* AlBiO3 (space group P4mm): ML-r²SCAN+U shifted to the HSE06 gap index of refraction at 589 nm for light polarized perpendicular to the c-axis 2.37
* ordered Cs2Zn0.5Cd0.5Sn0.5Ge0.5 (space group P-4): ML-r²SCAN shifted to the HSE06 gap index of refraction at 589 nm for light polarized perpendicular to the c-axis 3.37
* Ra3Ti3O12B2 (space group P-62m): ML-r²SCAN shifted to the HSE06 gap index of refraction at 589 nm for light polarized perpendicular to the c-axis 2.12
* Ba2KSb3O10 (space group P4/mmm): ML-r²SCAN shifted to the HSE06 gap index of refraction at 589 nm for light polarized perpendicular to the c-axis 1.93